A fitted model's guesses

ML-RPBE run on Ag2HgSiTeS3 (Cm), (010) surface finished: sulfur adsorption energy calculated with the RPBE functional = 0.3 eV
an ML model of the study of adsorption in HSE06+D4 (starting from r2SCAN's structures) run on Y4ScSi3MoO4 (No. 36), (100) surface finished: HSE06-D4 Ead of H = -0.7 eV